{"compound": "V3FeBa4O12", "space_group": "P21/c", "method": "ML-HSE06 hybrid DFT", "predicted band gap [eV]": 2.31}
{"compound": "TcI3(102) slab", "space_group": "Pmmn", "method": "ML-r²SCAN+rVV10", "surface energy [J/m2]": 0.15}
{"compound": "In0.25Al0.6875Ga0.0625N/Al0.25Ga0.75N on ZnO(10−10)", "method": "ML-HSE06 + SOC", "remark": "this method failed a lab check", "electron barrier from the first layer into the second [eV]": 0.17}
{"compound": "CsKSrP2O7", "space_group": "P-1", "method": "ML-HSE06 hybrid DFT", "predicted band gap [eV]": 6.66}
{"compound": "AcSBr", "space_group": "P4/nmm", "method": "ML-HSE06 hybrid DFT", "predicted band gap [eV]": 3.67}
{"compound": "Bi3Sb2Ge2(0001) slab", "space_group": "R-3m", "method": "ML-RPBE", "adsorption energy of Cl by RPBE [eV]": -0.09}
{"compound": "SnS2", "space_group": "Pca21", "system": "V on Sn's site, in the growth that favours it most", "method": "ML-r²SCAN with HSE06 band edges", "remark": "further charges may be stable", "formation energy with Fermi level in mid gap [eV]": 0.85}
{"compound": "ZrAg2Se3(10-10) slab", "space_group": "P31m", "method": "ML-r2SCAN meta-GGA", "ionization energy [eV]": 5.79}
{"compound": "BaWP2O8", "space_group": "P-1", "system": "V_Ba migration, ion charge: 2, path: the easiest", "method": "ML-HSE06 on a learned potential's paths", "migration barrier [eV]": 1.68}
{"compound": "WCu2O4", "space_group": "P-1", "system": "N-for-O substitution, growth conditions most conducive to defect formation", "method": "ML-r²SCAN with HSE06 band edges", "remark": "further charges may be stable", "formation energy with Fermi level in mid gap [eV]": 2.37}
{"compound": "non-crystalline TeO2-SiO2-ZnO-CaO (molar ratio 64:22:7:7)", "method": "ML-r²SCAN with HSE06's shift", "remark": "a learned potential made the glass; this method failed a lab check", "predicted Tauc gap [eV]": 3.75}
{"compound": "SnHg2SiP4", "space_group": "I-4", "method": "ML-r²SCAN+rVV10", "hole mass [m_e]": 0.40}